MgCaZrF₈ (C2/c) | ML-HSE | formation enthalpy: -3.84 eV/atom
polar orthorhombic hafnia-structured ZrO₂(110)/Li(110) interface | ML-r2SCAN+rVV10 (remark: this method failed a lab check) | ideal work of separation: 1.64 J m⁻²